non-crystalline silicon titanium yttrium oxide (Si0.48Ti0.36Y0.16O1.92) / an ML model of a learned potential / density: 3.32 g/cm³
melt-quenched amorphous Si–Al–Sc–O (16.8 at.% Si, 14.7 at.% Al, 5.1 at.% Sc and 63.4 at.% O) / an ML model of a learned potential / density: 2.62 g/cm³
amorphous Mg57Y43 oxide / an ML model of a learned potential / density: 4.09 g/cm³
non-crystalline SiAlON (34.8 at.% Si, 1.4 at.% Al, 47.8 at.% O and 15.9 at.% N) / an ML model of a learned potential / density: 2.49 g/cm³